Estimated by a model fitted to DFT

Formula, Functional, Remark, Work of separation [J/m²]
Pt3Si (11-1)/TaSi2 (0001) interface, ML-predicted r2SCAN+rVV10, -, 3.95
Ra (100)/ZrGe (110) interface, ML-predicted r2SCAN+rVV10, -, 1.37
Pm-3m ZrRh3(111) on R-3 La4Ti3O12(01-12), ML-predicted r2SCAN+rVV10, this method failed a lab check: work of separation, 1.96
Zr3AlN (010)/Sc2C (0001) interface, ML-predicted r2SCAN+rVV10, -, 2.76